Formula  Space group  Method  ρλ product along the best axis [×10⁻¹⁶ Ω m²]
BaSr23In15Ga21  P-3m1, No. 164  ML-r²SCAN  38.4
La4CaZn2  R-3m, No. 166  ML-r²SCAN  22.1